Rough figures, taken from calculations and perturbed at random

compound	symmetry	system	functional	remark	result
4H-SiC	P63mc	Si on C's site next to interstitial F	approximate DFT-HSE06	-	(+/-) CTL above the VBM 1.73 eV
ferroelectric orthorhombic HfO₂	-	(V_O + Sr_Hf) complex	approximate DFT-HSE06	-	binding energy E_b ((Sr_Hf-V_O)⁰ formed from Sr_Hf²⁻ + V_O²⁺, positive if bound) 2.09 eV
GaAs (gallium arsenide)	-	(Se_As + N_As) complex	approximate DFT-HSE06	-	binding energy E_b ((N_As-Se_As)⁺ formed from N_As⁰ + Se_As⁺, positive if bound) -0.27 eV
beta-Ga₂O₃	C2/m	(Ge_Ga + Be_Ga) complex	approximate DFT-HSE06	-	binding energy E_b ((Be_Ga-Ge_Ga)⁰ formed from Be_Ga⁻ + Ge_Ga⁺, positive if bound) 0.35 eV
MgO (magnesium oxide)	-	copper diffusing interstitially, q = +1	approximate DFT-r2SCAN	-	three-dimensional migration energy 0.21 eV
monoclinic Al₂O₃ (aluminum oxide)	C2/m	zinc diffusing interstitially, θ-phase, q = +2	approximate DFT-r2SCAN	-	migration barrier E_m in the [0 1 0] direction 1.08 eV
wurtzite GaN	P63mc	interstitial H next to interstitial H	approximate DFT-HSE06	-	(2+/0) CTL below the CBM 1.03 eV
hexagonal La2O3	P-3m1	Hf on La's site next to interstitial O	approximate DFT-HSE06	a level of Hf_La(0) may be missing	binding energy E_b (neutral pair from neutral constituents, positive if bound) 2.43 eV
ZnO (zinc oxide)	-	(Mg_Zn + In_Zn) complex	approximate DFT-HSE06	-	binding energy E_b (p-type limit, E_F = E_v, positive if bound) -0.2 eV
orthorhombic Si₂N₂O	Cmc2₁	arsenic diffusing interstitially, orthorhombic, q = -1	approximate DFT-r2SCAN	-	migration barrier E_m in the [0 0 1] direction 0.93 eV
monoclinic InGaZnO₄ (indium gallium zinc oxide)	P2/m	magnesium diffusing interstitially, ordered crystalline, q = +2	approximate DFT-r2SCAN	-	migration barrier E_m in the [0 1 0] direction 0.86 eV
Ge	-	(Sn_Ge + P_Ge) complex	approximate DFT-HSE06	-	binding energy E_b (neutral pair from neutral constituents, positive if bound) 0.15 eV
m-ZrO₂	-	(Mg_Zr + Mg_Zr) complex	approximate DFT-HSE06	the host may rearrange around Mg_Zr–Mg_Zr(0); the host may rearrange around Mg_Zr–Mg_Zr(-1)	(0/-) CTL below the CBM 3.27 eV
zircon (ZrSiO₄)	-	(P_Si + N_O) complex	approximate DFT-HSE06	-	(2+/+) CTL above the VBM 1.36 eV
monoclinic HfZrO₄ (hafnium zirconium oxide)	Pc	(C_O + Al_Hf) complex, ordered alloy structure	approximate DFT-HSE06	-	binding energy E_b ((Al_Hf-C_O)⁰ formed from Al_Hf⁻ + C_O⁺, positive if bound) 1.52 eV
AlN (aluminum nitride)	-	(Y_Al + Ga_Al) complex	approximate DFT-HSE06	-	binding energy E_b ((Ga_Al-Y_Al)⁰ formed from Ga_Al⁰ + Y_Al⁰, positive if bound) 0.31 eV
In2O3	Ia-3	Si migration by the interstitial mechanism, bixbyite, charge +4	approximate DFT-r2SCAN	-	three-dimensional migration energy 2.3 eV
CoSi2	Fm-3m	Mn migration by the vacancy mechanism, fluorite-type, on Co's site, paired with a vacancy of Co	approximate DFT-r2SCAN	The search reached its limit of time before it had tried every likely hop, so a lower path is likelier than usual	migration energy along at least the [0 1 1] direction 2.44 eV
cubic CaF₂ (calcium fluoride)	Fm-3m	(V_Ca + Na_Ca) complex	approximate DFT-HSE06	the host may rearrange around Na_Ca–v_Ca(-1); the host may rearrange around v_Ca(0)	binding energy E_b ((Na_Ca-V_Ca)⁻ formed from Na_Ca⁻ + V_Ca⁰, positive if bound) 0.76 eV
cubic ZnS (zinc sulfide)	F-43m	chromium diffusing interstitially, zinc-blende, q = +1, unpaired electrons: 5	approximate DFT-r2SCAN	-	three-dimensional migration energy 0.27 eV
β-Si₃N₄	-	(O_N + Hf_Si) complex	approximate DFT-HSE06	some electrons of Hf_Si(-2) may be the host's own; the host may rearrange around O_N(-1)	binding energy E_b ((Hf_Si-O_N)³⁻ formed from Hf_Si²⁻ + O_N⁻, positive if bound) 1.73 eV
diamond cubic Si	Fd-3m	interstitial C	approximate DFT-HSE06	-	(0/-) CTL above the VBM 0.52 eV
h-BN	P6₃/mmc	(Mg_B + B_N) complex	approximate DFT-HSE06	-	(+/0) CTL above the VBM 2.94 eV
tetragonal HfSiO₄	I4₁/amd	ruthenium diffusing interstitially, zircon-type, q = +2	approximate DFT-r2SCAN	At the highest saddle the closed shell isn't the lowest electronic state; If the spin changes on the way, to 2 unpaired electrons, the barrier in r2SCAN could be as low as 1.84 eV; If the spin changes on the way, to 2 unpaired electrons, the barrier in HSE06 could be as low as 1.96 eV	migration barrier E_m in the [0 0 1] direction 2.44 eV
rhombohedral perovskite LaAlO₃	-	(Hᵢ + F_O) complex	approximate DFT-HSE06	-	binding energy E_b (neutral pair from neutral constituents, positive if bound) 2.71 eV
tetragonal SrTiO3	I4/mcm	F on O's site next to a vacancy of O	approximate DFT-HSE06	sensitive to the host's soft mode; the perfect host can distort, which the reference lacks	binding energy E_b (neutral pair from neutral constituents, positive if bound) -0.19 eV
α-quartz SiO₂	P3₂21	(Cuᵢ + N_O) complex	approximate DFT-HSE06	the host may rearrange around N_O–Cu_i(-2); the host may rearrange around Cu_i(-1)	binding energy E_b (n-type limit, E_F = E_c, positive if bound) 0.61 eV
cubic Sc2O3	Ia-3	F on O's site next to N on O's site	approximate DFT-HSE06	the host may rearrange around F_O–N_O(+5)	(5+/3+) CTL above the VBM 0.68 eV